According to ML-r2SCAN, amorphous Si53Sc26Y18Ti3 oxide (remark: a learned potential made the glass) has a formation energy of -3.28 eV/atom.